## Hf2C in I4/mcm
ML-PBEsol + SOC results
room-temperature resistivity: 24.8 micro-ohm cm

## Nb2RaO6(0 1 0) in P21/c
an ML model of the study of adsorption in HSE06+D4 (starting from r2SCAN+rVV10's structures) results
energy of adsorption of CO from the D4-corrected HSE06 hybrid functional: -0.47 eV

## Au9RhAg2Ca7 in P-4
ML-r2SCAN results
predicted E_gap: 0.00 eV

## In3AgY2 in Pmm2
ML-r2SCAN results
predicted E_gap: 0.00 eV

## GaCuTeSe in Cc
ML-r2SCAN and r2SCAN+rVV10 results
ε(0): 12.8

## Ag2HgZrTe4 in I-42m, (001) surface
ML-r2SCAN+rVV10 results
ionisation energy: 5.44 eV

## In0.4375Ga0.5625As/In0.4375Al0.5625As interface on InP(001)
ML-HSE06 + SOC results
remark: this method failed a lab check
band offset VBM(In0.4375Ga0.5625As) − VBM(In0.4375Al0.5625As): 0.31 eV

## amorphous Hf63Al29Y8 oxide
ML-r2SCAN results
remark: a learned potential made the glass
static dielectric constant: 16.4

## Y3Si5/4H-SiC(000-1) metal-semiconductor junction
ML-r2SCAN results
specific interface energy γ_i: 1.61 J m⁻²

## TiFe2MnO6 in Pna21, migration of the Mn vacancy, ion charge: 3, path: the easiest
ML-r2SCAN on a learned potential's paths results
migration barrier: 1.15 eV

## AlScGe3 in Pm-3n, Sc/Ge site exchange, charge: 0
ML-r2SCAN results
formation energy of a close antisite pair: 1.67 eV

## Cu6Ge(10-14) in R-3m
ML-r2SCAN results
surface energy γ: 1.44 J m⁻²